Estimates, from a fitted model

Columns: ML-estimated mean atomic volume [Å³]; ML-estimated bulk modulus [GPa]; ML-estimated energy of formation [eV/atom]; ML-estimated thermal conductivity [W/(m K)]; ML-estimated modulus of rigidity [GPa]
TbSbPd (F-43m, #216), 23.1 95 -1.2 2.26 45
Co2P2H4PdO7, 10.70 56 -1.5 2.19 25
Nd7VO8S4, 17.34 115 -3.3 3.13 55
NaBa2MnIO8, 14.22 83 -2.1 1.32 43
AlF3NSeSCl5, 22.8 10.9 -1.2 0.97 5.9
Ca3GaP3, 23.2 56 -1.1 2.47 34
Sr2AlBrO3, 16.14 86 -3.2 2.36 48
Ni2W3C, 12.08 344 -0.09 15.2 140
InPdTl, 20.8 80 -0.34 31.6 25
Ag2H11C5SI2N, 13.60 12.0 -0.07 0.81 5.5
ZrAl0.02Ga0.98Ni2, 14.17 149 -0.54 9.1 41
Ce5CdSi2 (I4/mcm, #140), 27.9 45.2 -0.56 1.13 25
Te2Os3C9O9, 18.21 18.6 -0.60 4.41 12
Sr2Co2SiC, 20.1 69 -0.32 5.1 36
C2Se3Cl, 23.2 11.2 0.29 1.97 6.0
NaZnP2O11N, 13.75 31.6 -1.5 1.54 15
K2B12Ni2O21, 10.87 66 -2.5 4.29 40
Sr2V2FeO8, 14.21 86 -2.7 2.28 36
RbBaF3, 22.0 38.0 -3.6 1.89 17
KClO7H6 (P63mc, #186), 10.82 19.7 -0.9 1.07 8
K5Eu2Si4S13F (P21/m, #11), 25.1 27.3 -1.6 1.10 13
H9PdC5Br2N3, 12.27 11.3 -0.11 1.85 6.5
Ca2AuBr7 (Pnma), 32.1 15.5 -1.4 0.60 6.6
Ba2MgGa, 37.7 21.2 -0.30 2.73 11